Calculated results with some random noise added

{"formula": "monoclinic Ga2O3", "case": "Si_Ga-Sn_Ga pair", "xc": "approximate HSE06", "remark": "at or just beyond a band edge in HSE06", "+2/0 level, VBM-referenced [eV]": 4.57}
{"formula": "cuprite (Cu2O)", "case": "1NN complex of the H_i defect with a vacancy left by a missing O atom", "xc": "approximate HSE06", "binding energy, neutral complex from neutral partners [eV]": 0.1}
{"formula": "c-Si", "case": "Al_Si-H_i complex", "xc": "approximate HSE06", "binding energy (Fermi level at the conduction band's bottom) [eV]": 0.71}
{"formula": "BAs", "sg": "F-43m", "case": "diffusing F interstitials with charge +1, zinc-blende", "xc": "approximate r2SCAN", "remark": "At the lowest form or the saddle a carrier is only weakly bound, and spreads over much of the supercell; The program warned of excitonic_instability at the lowest form or on the highest hop, so an electronic state may not be the lowest", "kinetic barrier to long-range diffusion (in all three dimensions) [eV]": 1.74}